1. U₂V₂O₁₁ (uranyl pyrovanadate) in #14: ML-r²SCAN effective mass of electrons 21.8 mₑ
2. CaMnP₂O₇ (calcium manganese diphosphate) in #2: ML-r²SCAN+U effective mass of electrons 0.53 mₑ
3. Cs2ZnCd7P6 in P4/mmm: ML-r²SCAN+rVV10 effective mass of electrons 0.201 mₑ
4. FeSiBO₅ in #152: ML-r²SCAN effective mass of electrons 36 mₑ